Estimated by a model fitted to DFT

According to surrogate HSE06, a Cl atom at an interstitial site beside Fe in place of one Ga atom in wurtzite GaN [P63mc] (remark: shallow levels aren't counted) has a (+1/0) level measured from the valence band maximum of 1.76 eV.

According to surrogate HSE06, B substituting for Si paired with the N interstitial at nearest-neighbour distance in 4H-SiC (remark: shallow levels aren't counted) has a thermodynamic -1/-2 level above the valence band of 2.83 eV.

At the ML-predicted HSE06 level, the nearest-neighbour configuration of Li at a site normally held by Ga and the I_O substitutional defect in β-Ga2O3 (remark: shallow levels aren't counted) shows a transition level above valence band (+1/-1) of 2 eV.

According to ML-estimated HSE06, arsenic replacing an oxygen atom paired with a tungsten atom occupying a hafnium site in monoclinic HfO2 (remark: shallow levels aren't counted) has a transition level above valence band (+3/+1) of 1.69 eV.

At the ML-HSE06 level, the F interstitial in the first coordination shell of a single Al atom replacing O in α-Al2O3 (remark: shallow levels aren't counted) shows a ε(+2/0) − E_V of 4.15 eV.